ML estimates for possibly hypothetical materials (not calculations)

Li2RuAl (#129) by ML-r²SCAN -> colour CIELAB (L*) 78
Au8Sb (I4/mmm) by ML-r²SCAN -> elastic constant (C66) 7 GPa
KCdInBr6 (P-31c) by ML-r²SCAN+rVV10 shifted to the HSE06 gap -> Abbe number 24
MnGeIr6 (#123) by ML-r²SCAN -> density 19 g/cm³
R32 Ni3S2(10-11) on P42/nmc HfO2(001) by ML-r²SCAN+rVV10 with HSE06 band edges (remark: this method failed a lab check) -> hole barrier 4.3 eV
Y5Si6Ge4Au15 (#194) by ML-r²SCAN -> states at Fermi level 0.32 per eV per atom
La2MgZnFe2Pd4 (#123) by ML-r²SCAN -> permittivity at 633 nm (ε2) 18
Pb2(C2O4)Cl2 (#7), at a temperature of 300 K by ML-r²SCAN -> isochoric heat capacity 1.8 MJ/(m³ K)
CdZn4Te4S (#44), H(i), at the defect's most favorable μ limit by ML-r²SCAN+rVV10 with HSE06 band edges (remark: further charges may be stable) -> formation energy with Fermi level at valence band top (charge -1) 3.1 eV
CsHoMgTe3 (Cmcm) by ML-r²SCAN+rVV10 and r²SCAN -> strongest infrared line 185 cm-1
Mg19SiN10Te2 (#194) by ML-r²SCAN -> Young's modulus 138 GPa
cobaltous bromide (#166) by ML-r²SCAN+U+rVV10 and HSE06 -> refractive index 2.0